Learned estimates of DFT results for materials that may not exist (not simulated directly)

compound  symmetry  system  functional  remark  transition level above valence band (+1/0) [eV]
NaLi2VS4  I-42m  Al on Na's site  ML-r²SCAN+rVV10 with HSE06 band edges  further charges may be stable  1.9